Machine-learning estimates, not calculations

ML-predicted HSE06 gives a nearest-neighbor pair of Te in place of one O atom and substitutional Mg on the Al sublattice in theta-Al2O3 (remark: shallow levels aren't counted) a thermodynamic charge transition level (+5/+3) from the valence band of 0.38 eV. ML-estimated r2SCAN predicts that the C_As–V_As complex, q = 0 in GaAs (F-43m) (zinc-blende) has a long-range migration barrier of 2.59 eV. surrogate HSE06 predicts that C occupying one B site and Ta occupying one B site on neighbouring sites in cubic BN has a binding energy (positive if they attract) (C_B(+1) + Ta_B(+2) → C_B–Ta_B(+3)) of -1.2 eV. ML-HSE06 predicts that the nearest-neighbour pair of an interstitial Li atom and the O interstitial in monoclinic HfO2 (P21/c) (remark: shallow levels aren't counted) has a +2/+1 level relative to the VBM of 0.6 eV.